Estimates from a network trained on simulations for known or invented materials (not calculations).

| formula | symmetry | functional | E_coh [eV/atom] |
|---|---|---|---|
| Ni3Ru | No. 59 | ML-r2SCAN meta-GGA | 5.0 |